These calculated values have been blurred a little, so none is exact

We ran approximate HSE06 on N at a site normally held by O with the F-on-O substitution as its nearest neighbour in HfSiO4 (I41/amd) and found that its +3/+2 ionization level above the VBM is 1.07 eV.